an ML model of the study of adsorption in HSE06 (starting from r²SCAN's structures) gives Ag1 Al1 Ge1 Ni2 Sm1 (100) (C2/m) an OH adsorption energy (HSE06) of -1.5 eV.

ML-RPBE gives the (01-12) surface of Zr5O3Fe2 (R-3m) a H adsorption energy (RPBE) of -0.8 eV.

ML-RPBE predicts that Cu1 Ge2 Ni1 (01-12) (P-3m1) has a H adsorption energy (RPBE) of 0.1 eV.

ML-RPBE predicts that Ca4 Fe3 Mn1 (001) (P4/mmm) has a N adsorption energy (RPBE) of -1.3 eV.

an ML model of the study of adsorption in HSE06+D4 (starting from r²SCAN's structures) gives Ga2 Ir6 Mg5 Si4 Zn4 (20-1) (P21/m) a H adsorption energy (HSE06+D4) of -0.7 eV.

an ML model of the study of adsorption in HSE06 (starting from r²SCAN's structures) gives Ga1 La1 Te2 (210) (Pnma) a ΔE_H* (HSE06) of 0.4 eV.

an ML model of the study of adsorption in HSE06 (starting from r²SCAN+rVV10's structures) gives Ca3 O13 Sn4 Zn2 (100) (Cmcm) a CO adsorption energy (HSE06) of -0.4 eV.

ML-RPBE gives Cr10 Cu1 Si3 Zn1 (110) (Fmmm) a N adsorption energy (RPBE) of -1.4 eV.